Estimates, from a fitted model

Columns: ML-estimated enthalpy of formation [eV/atom]; ML-estimated volume per atom [Å³ per atom]
NpGeO4 [I4_1/amd] | -2.8 13.1
Mn3UO6 | -2.5 12.4
O3Th60 | -0.26 32
Pu2SrS5 | -2.1 23
ThCsO3 | -3.2 18.9
Co2Al10U | -0.36 16.2
Th3Te4 [I-43d] | -1.4 30
U3Th2Ge2Te3O23 | -2.6 15.1
Pu5Ge3 | -0.70 24
P0.372U0.558Se2 | -0.9 27
thorium ditelluride | -1.4 31
TlRuPu2 | -0.36 23
UTm6O12 | -3.9 13.7
Np2S5 | -1.5 21
Ni3Pu5 | -0.25 21